Approximate values from a learned model for real and hypothetical materials (not simulated directly):

| formula | method | specific interface energy γi [J m-2] |
|---|---|---|
| Mo3Ga/Ga2AsSb(001) Schottky junction | ML-r2SCAN meta-GGA | 1.40 |
| V5Si3/F-terminated diamond(100) Schottky junction | ML-r2SCAN meta-GGA | -1.40 |
| V3Ge on AlP(110) | ML-r2SCAN meta-GGA | 0.88 |
| YIr/GaAs(100) Schottky junction | ML-r2SCAN meta-GGA | -0.24 |
| NbCo2Ga/Si(110) Schottky junction | ML-r2SCAN meta-GGA | 1.22 |
| ZrRu on AlN(0001) | ML-r2SCAN meta-GGA | 2.39 |
| Lu5Si3/diamond(111) Schottky junction | ML-r2SCAN meta-GGA | 3.02 |
| WB on 4H-SiC(000-1) | ML-r2SCAN meta-GGA | 2.41 |
| CaSi/InGaAs2(001) Schottky junction | ML-r2SCAN meta-GGA | -0.63 |
| ZrSi/AlGaN2(10-10) Schottky junction | ML-r2SCAN meta-GGA | 1.11 |
| ScCu/AlAs(001) Schottky junction | ML-r2SCAN meta-GGA | -0.41 |
| VGe2/AlN(000-1) Schottky junction | ML-r2SCAN meta-GGA | 2.30 |
| ZrSi on GaN(0001) | ML-r2SCAN meta-GGA | 0.70 |
| Ni2B/6H-SiC(0001) Schottky junction | ML-r2SCAN meta-GGA | 1.71 |
| MgY/AlAs(110) Schottky junction | ML-r2SCAN meta-GGA | -1.19 |
| GdSi on Ga2AsSb(110) | ML-r2SCAN meta-GGA | -0.22 |
| Sc3Si5/ZnTe(001) Schottky junction | ML-r2SCAN meta-GGA | 0.25 |
| YSe on 3C-SiC(001) | ML-r2SCAN meta-GGA | 1.61 |
| PdCoO2 on GaN(10-10) | ML-r2SCAN meta-GGA | -0.45 |
| TaIr/AlP(110) Schottky junction | ML-r2SCAN meta-GGA | 1.14 |
| PdPb2/O-terminated diamond(100) Schottky junction | ML-r2SCAN meta-GGA | -1.55 |
| Cr2AlC/CdTe(110) Schottky junction | ML-r2SCAN meta-GGA | 1.32 |
| OsB2/AlP(001) Schottky junction | ML-r2SCAN meta-GGA | 1.71 |
| YSb/c-BN(001) Schottky junction | ML-r2SCAN meta-GGA | 3.45 |
| Sc5Si3/BAs(110) Schottky junction | ML-r2SCAN meta-GGA | -0.19 |
| ScCo/4H-SiC(0001) Schottky junction | ML-r2SCAN meta-GGA | 1.52 |
| W2B/ZnTe(001) Schottky junction | ML-r2SCAN meta-GGA | 2.17 |
| VN/InAlAs2(001) Schottky junction | ML-r2SCAN meta-GGA | 0.76 |
| AuCu3/6H-SiC(000-1) Schottky junction | ML-r2SCAN meta-GGA | 1.64 |
| ScNi/Ga2AsP(001) Schottky junction | ML-r2SCAN meta-GGA | -0.72 |
| Nb2Se/GaN(000-1) Schottky junction | ML-r2SCAN meta-GGA | 0.69 |
| Hf/Cd2SeTe(001) Schottky junction | ML-r2SCAN meta-GGA | -0.34 |